# Predictions of a model fitted to DFT for possibly hypothetical materials (not calculations)

CaLaCuSe$_3$(001) surface [Cmcm]
functional: ML-r2SCAN+rVV10
filled surface states above valence top: 0.467 eV

La$_2$Pt$_6$ScB [R-3m]
functional: ML-r²SCAN
interband ε2 (2 eV): 21.6